Machine-learning estimates, not calculations

formula	method	remark	work of separation W_sep [J/m2]
gallium(010) on a ruthenium monosilicide (110) substrate	estimated r2SCAN+rVV10	this method has passed no lab check, and failed one on pairs that react	2.4
orthorhombic titanium digermanide (111) grown on zircon-type calcium chromate (101)	estimated r2SCAN+rVV10	this method failed a lab check: work of separation	0.5
face-centered cubic gold(100) grown on cubic bismuth orthosilicate (110)	estimated r2SCAN+rVV10	this method failed a lab check: work of separation	0.7
CsCl-type HoRh(100) grown on tetragonal strontium disulfide (001)	estimated r2SCAN+rVV10	this method failed a lab check: work of separation	3
P63/mcm Zr5Si3(10-10) on Pm-3m SrHg(110)	estimated r2SCAN+rVV10	-	2.1
cubic AuZn(100) grown on hexagonal YCu5(10-10)	estimated r2SCAN+rVV10	-	3
tetragonal Nb4O5(100) grown on C15 PrPt2(110)	estimated r2SCAN+rVV10	-	3.4
Sc(0001) on Nb2O5(110) (B-type pentoxide structure)	estimated r2SCAN+rVV10	this method failed a lab check: a work of adhesion's change between two substrates	3.8
tetragonal iron platinum (101) grown on cubic iridium(110)	estimated r2SCAN+rVV10	-	4.3
FeB-type titanium monoboride (101) grown on C11b TaNi2(112)	estimated r2SCAN+rVV10	-	5.1
face-centered cubic palladium(100) grown on tetragonal copper aluminum disulfide (110)	estimated r2SCAN+rVV10	this method failed a lab check: work of separation	1.8
Pm-3m LuPd(110) on P-3m1 AgScSe2(10-10)	estimated r2SCAN+rVV10	this method failed a lab check: work of separation	1.9
tetragonal tantalum dioxide (110) grown on cubic gallium phosphide (111)B	estimated r2SCAN+rVV10	this method failed a lab check: work of separation	0.7
orthorhombic Ru2Si(100) grown on orthorhombic LiC(101)	estimated r2SCAN+rVV10	this method failed a lab check: work of separation	2.2
Imm2 Cu2GeTe3(101) on R-3m CsICl2(01-12)	estimated r2SCAN+rVV10	this method failed a lab check: work of separation	0.3
cubic Pd3Sn(100) grown on cubic silicon(110)	estimated r2SCAN+rVV10	this method failed a lab check: work of separation	3.9
TiAl3-type NbGa3(101) grown on trigonal strontium metaantimonate (10-11)	estimated r2SCAN+rVV10	this method failed a lab check: work of separation	2.2
bcc cesium(111) grown on δ-TaNi3(100)	estimated r2SCAN+rVV10	-	1
hexagonal scandium diboride (10-11) grown on hexagonal titanium diboride (10-12)	estimated r2SCAN+rVV10	-	3.4
I4/mcm W5Si3(101) on R-3m Ti5Al2C3(0001)	estimated r2SCAN+rVV10	-	4.6
monoclinic SrBiO3(010) grown on cubic zinc gallate (110)	estimated r2SCAN+rVV10	-	2.2
Ru(0001) on Ti2N(111) (anti-rutile structure)	estimated r2SCAN+rVV10	this method has passed no lab check, and failed one on pairs that react	4
rhombohedral strontium uranate (01-12) grown on cubic barium fluoride (111)	estimated r2SCAN+rVV10	-	0.5
CrB-type nickel monoboride (110) grown on titanium disilicide (021) (Cmcm)	estimated r2SCAN+rVV10	-	3.3
hexagonal zinc(0001) grown on β-DyH2(111)	estimated r2SCAN+rVV10	-	1.5
hexagonal zirconium diboride (0001) grown on orthorhombic silver copper sulfide (010)	estimated r2SCAN+rVV10	this method failed a lab check: work of separation	3.2
tetragonal magnesium hydride (100) grown on rhombohedral lithium tantalate (11-20)	estimated r2SCAN+rVV10	-	2.1
cubic TbHg(110) grown on Mn5Si3-type pentatitanium trisilicide (10-10)	estimated r2SCAN+rVV10	-	3.1
cubic calcium sulfide (100) grown on rhombohedral magnesium cyanamide (01-12)	estimated r2SCAN+rVV10	-	0.4
cubic lanthanum(100) grown on orthorhombic Sr2Sn(001)	estimated r2SCAN+rVV10	this method failed a lab check: work of separation	1.1
rhombohedral ZnPdF6(01-12) grown on trigonal silica(10-10)	estimated r2SCAN+rVV10	-	2.8
gold(111) on a Mo-terminated trimolybdenum silicide (110) substrate	estimated r2SCAN+rVV10	this method has passed no lab check, and failed one on pairs that react	3.4